Machine-learning estimates, not calculations

ML-r²SCAN+rVV10 predicts that Mg (0001) [P63/mmc] on top of YTaO4 (010) [P2/c] (remark: this method failed a lab check: work of separation) has an interface separation energy of 0.63 J/m2.